# Neural-network predictions for real and hypothetical materials (not simulated directly)

crystal, space group, functional, reflectivity (650 nm) [%]
orthorhombic YMg5Pd, "Cmcm, orthorhombic", ML-r2SCAN, 75
tetragonal Y2RuCrSi2, "P-4m2, tetragonal", ML-r2SCAN, 49
TiY4Co3, P4/mmm, ML-r2SCAN, 50
hexagonal Hf4C2SbS, "P-6m2, hexagonal", ML-r2SCAN, 58
Zr4Ga7CuGe21C2, P-6m2, ML-r2SCAN, 61
rhombohedral Hf2Ni3Si, "R-3m, rhombohedral", ML-r2SCAN, 58
CaPtCd11, R3m, ML-r2SCAN, 73
trigonal BaGa2AlSi, "P-3m1, trigonal", ML-r2SCAN, 55
orthorhombic SrMg4Al2, "Immm, orthorhombic", ML-r2SCAN, 69
tetragonal ordered Y5Mg0.5Cd0.5Ag4, "P4/mmm, tetragonal", ML-r2SCAN, 52
tetragonal Ta2Mn3Ga3Ni5Rh, "P4/mmm, tetragonal", ML-r2SCAN, 53
hexagonal Pd5RuIn3, "P63/mcm, hexagonal", ML-r2SCAN, 62